Output of a DFT surrogate for possibly hypothetical materials.

When cubic Ni$_3$W (Pm$\bar{3}$m) is calculated with ML-r2SCAN, the estimated band gap is 0.00 eV.

When tetragonal La$_6$SiY (I4/mmm) is calculated with ML-r2SCAN, the shear modulus is 19.6 GPa.

When NiRhP6 (C2/m) is calculated with ML-r2SCAN, the estimated band gap is 0.00 eV.

We ran ML-r2SCAN+rVV10 on tetragonal Ca$_4$As$_2$O(101) on cubic HfPdSn(110) (remark: this method failed a lab check) and found that its work of separation is 1.73 J/m².

When orthorhombic CuHfKS$_2$Se (Cmcm) is calculated with ML-HSE06, the electronic permittivity is 6.14.

We ran ML-r2SCAN+rVV10 on a dilute Si solute in As (R-3m) and found that its heat of solution from its element is 0.36 eV.

When amorphous 63.9SnO$_2$·21.1In$_2$O$_3$·15Ga$_2$O$_3$ is calculated with ML-r2SCAN+rVV10 (remark: a learned potential made the glass), the density is 6.46 g/cm³.

When the NbCr$_2$/GaN(0001) interface is calculated with ML-r2SCAN, the interface energy is 1.07 J/m².

When monoclinic Ca$_5$SnTe$_6$ (C2/m) is calculated with ML-r2SCAN and r2SCAN+rVV10, the static dielectric constant is 17.7.

We ran an ML model of a dielectric-dependent hybrid + spin-orbit coupling on a La$_{0.5}$Bi$_{0.5}$AlO$_3$/PbTiO$_3$ heterostructure grown on NaTaO$_3$(001) (remark: this method failed a lab check) and found that its electron barrier from the first layer into the second is -0.91 eV.

We ran ML-r2SCAN on Nb7Ag9CO17 (P21212) and found that its electronic permittivity by r2SCAN is 8.6.

When Na5OCl8 (Cmmm) is calculated with ML-HSE06, the estimated band gap is 1.83 eV.

We ran ML-r2SCAN on tetragonal C$_2$HfO$_6$ (I$\bar{4}$2d) and found that its estimated band gap is 5.12 eV.

We ran ML-r2SCAN with HSE06's shift on amorphous As72Ta11Ti9La8 oxide (remark: a learned potential made the glass; this method failed a lab check) and found that its estimated Tauc gap is 4.42 eV.

We ran ML-r2SCAN and HSE06 on rhombohedral Ca$_3$Ir$_2$O$_9$ (R$\bar{3}$c) and found that its static dielectric constant is 16.9.

We ran ML-r2SCAN on Ca and Pt on each other's sites in monoclinic Ca$_4$Pt$_2$Sr (P2$_1$/m) (charge: 0) and found that its energy to exchange two nearby atoms is 2.71 eV.

We ran ML-r2SCAN+rVV10 with HSE06 band edges on Re(0001) on Cu2O(111) (cuprite structure) and found that its electron barrier is 1.02 eV.

We ran ML-r2SCAN on a learned potential's paths on migration of the As vacancy in trigonal AsS$_2$Ti (P$\bar{3}$m1) (path: the easiest) and found that its migration barrier is 0.93 eV.

When Na on Pb's site in PbZrO3 (Pbam) is calculated with an ML model of the study of a defect (r2SCAN, against HSE06's band edges, with one trapped carrier's self-interaction removed) (remark: further charges may be stable), the defect's formation energy in mid-gap, under the growth that favours it is -0.35 eV.

We ran ML-r2SCAN+rVV10 on the (100) surface plane of monoclinic CHf$_2$O$_5$S (P2$_1$/c) and found that its surface energy is 0.60 J/m2.

We ran ML-r2SCAN on amorphous 68.1SnO$_2$·23.8HfO$_2$·8.1In$_2$O$_3$ (remark: a learned potential made the glass) and found that its static dielectric constant is 15.7.

We ran an ML model of the study of adsorption in HSE06 (starting from r2SCAN's structures) on the (110) surface plane of cubic AlPt$_6$Ti (Fm$\bar{3}$m) and found that its adsorption energy of H by HSE06 is -0.75 eV.

We ran ML-r2SCAN+rVV10 on hexagonal GaS(0001) on trigonal TiSe$_2$(0001) (remark: this method failed a lab check) and found that its work of separation is 0.25 J/m².

When the (221) surface plane of orthorhombic O$_6$SnSr$_4$ (Cmce) (from the bulk band edges) is calculated with ML-r2SCAN+U, the ionization energy is 4.40 eV.

When Pr4Si3Te12 (R3c) is calculated with ML-r2SCAN, the mean electron effective mass is 1.20 m_e.

We ran ML-r2SCAN on cubic RuSnTa (F$\bar{4}$3m) and found that its shear modulus is 43.9 GPa.

We ran ML-r2SCAN+rVV10 with HSE06 band edges on the marcasite-type NiSb$_2$(110)/tetragonal SrHCl(001) contact (remark: this method failed a lab check) and found that its electron barrier is 2.71 eV.

When the (210) surface plane of cubic BaCl$_8$Fr$_6$ (Fm$\bar{3}$m) is calculated with ML-r2SCAN, the surface energy is 0.16 J/m2.

We ran ML-r2SCAN on TaFe6Al5 (P2/m) and found that its plasma frequency is 1.94 eV.

We ran ML-r2SCAN on tetragonal CoGa$_5$Zr (P4/mmm) and found that its plasma frequency is 5.13 eV.

When La2CuCrO6 (P-1) is calculated with ML-HSE06, the estimated band gap is 2.04 eV.

We ran ML-r2SCAN on orthorhombic CaFeGa$_4$ (Pmma) and found that its shear modulus is 42.8 GPa.